* intermetallic IrRu7 (space group C2/c, No. 15): ML-r2SCAN meta-GGA plasma frequency along the direction where it is highest 8.5 eV
* intermetallic La2PtAu3Ga4 (space group P-4m2, No. 115): ML-r2SCAN meta-GGA plasma frequency along the direction where it is highest 5.1 eV
* intermetallic HfBi2 (space group P-3m1, No. 164): ML-r2SCAN meta-GGA plasma frequency along the direction where it is highest 4.0 eV
* Nb24FeSi6Pt (space group Amm2, No. 38): ML-r2SCAN meta-GGA plasma frequency along the direction where it is highest 2.4 eV